Estimates, from a fitted model

Columns: ML-estimated thermal conductivity [W/mK]; ML-estimated heat of formation [eV/at.]; ML-estimated elastic modulus [GPa]; ML-estimated highest phonon frequency [cm^-1]; ML-estimated bulk modulus [GPa]
YGa1.88Al0.12 = 17, -0.70, 132, 299, 75
Tl7GeBi3S10 = 0.36, -0.39, 26.2, 353, 24.6
Cu3NbS3.93Se0.07 = 3.8, -0.71, 62, 432, 43.1
Zn0.97Be0.03Se = 9, -0.86, 77, 328, 66
Zr0.97Bi0.03O1.926 = 5.5, -3.76, 223, 745, 177
ZrMn4Sb12 = 1.6, -0.21, 104, 218, 70
SnMgYAs3 = 2.0, -0.76, 78, 278, 60
Gd2.92Fe5Pb0.08O12 = 4.2, -2.52, 180, 733, 156
Nd0.2La0.8AlO3 = 5.7, -3.71, 269, 776, 187
ZnKCl3 = 0.9, -1.82, 22.6, 316, 17.3
ScAs2O6 = 9, -2.18, 144, 881, 91
MnBi2S4 = 1.0, -0.54, 43.4, 300, 36.6
MnAsO3 = 3.1, -1.75, 90, 840, 81
CaH4SeO6 = 1.4, -1.48, 44.3, 2499, 40.0
Co2HoK5S6 = 1.1, -1.37, 35.5, 407, 28.1
NdSbTeSe2 = 0.76, -1.10, 55, 194, 45.3
Cd2Ge = 12, 0.01, 66, 144, 59
V4GeTe4 = 1.9, -0.49, 71, 280, 45.6
Tl3PI3Br3 = 0.29, -0.58, 17.2, 285, 15.1
NiYP = 15, -1.28, 164, 317, 117
CuTbSF2 = 1.6, -2.76, 107, 429, 93
YLi3Sb2 = 2.4, -0.90, 79, 336, 45.0
KCrAuNCl7 = 0.65, -0.91, 17.2, 816, 13.5
PbTl4Cl6 = 0.32, -1.10, 21.8, 165, 21.2